- YNb3N3 (yttrium niobium nitride) (P63/mmc), Nb_Y + Y_Nb antisite pair, charge: 0: ML-DFT (r2SCAN) energy cost of swapping two nearby atoms 2.1 eV
- Mn2NiSb (Pm-3m), Sb and Ni on each other's sites, charge: 0: ML-DFT (r2SCAN) energy cost of swapping two nearby atoms 1.8 eV